Estimates for ideal, clean interfaces

Task: estimate the ML-r2SCAN+rVV10 result for R32 Ni3S2(10-11) on Im-3m V(100).
Answer: work of interfacial separation 3.59 J/m^2

Task: estimate the ML-r2SCAN+rVV10 result for Pb(111) [Fm-3m]/C(110) [Fd-3m] (remark: this method failed a lab check: work of separation).
Answer: work of interfacial separation 2.3 J/m^2

Q: What does ML-r2SCAN+rVV10 give for LaZn(110) [Pm-3m]/HfO<sub>2</sub>(110) [Pca2<sub>1</sub>] (remark: this method failed a lab check: work of separation)?
A: The work of interfacial separation is 2.74 J/m^2.

Task: estimate the ML-r2SCAN+rVV10 result for R3m NiS(11-20) on Pm-3n Nb3Te(100).
Answer: work of interfacial separation 3.42 J/m^2